Estimated by a model fitted to DFT

Q: What does estimated r2SCAN+rVV10 give for Pm-3m VIr3(111) on P63/mmc Nb2GaC(0001)?
A: The ideal work of separation (W_sep) is 5.86 J m⁻².

Task: estimate the estimated r2SCAN+rVV10 result for trigonal BeF₂(10-11) covered by cubic LiBr(110).
Answer: ideal work of separation (W_sep) 0.59 J m⁻²

Q: What does estimated r2SCAN+rVV10 give for Im-3m Ta(110) on I4/m Ga2Te5(100) (remark: this method failed a lab check: work of separation)?
A: The ideal work of separation (W_sep) is 2.38 J m⁻².

Q: What does estimated r2SCAN+rVV10 give for B3 BeTe(110) covered by cubic Na₂S(111)?
A: The ideal work of separation (W_sep) is 0.25 J m⁻².

Q: What does estimated r2SCAN+rVV10 give for monoclinic Ni₃Sn₄(100) covered by 3C-Ag(100)?
A: The ideal work of separation (W_sep) is 2.05 J m⁻².

Task: estimate the estimated r2SCAN+rVV10 result for a Cu(111) coating on BaO(110) (remark: this method failed a lab check: a work of adhesion's change between two substrates).
Answer: separation work 1.07 J m⁻²

Task: estimate the estimated r2SCAN+rVV10 result for cubic SiC₂N₄(111) covered by orthorhombic RuB₂(100) (remark: this method failed a lab check: work of separation).
Answer: ideal work of separation (W_sep) 1.47 J m⁻²

Task: estimate the estimated r2SCAN+rVV10 result for rhombohedral Pd₂₀Te₇(11-20) covered by orthorhombic LaRh(010).
Answer: ideal work of separation (W_sep) 2.27 J m⁻²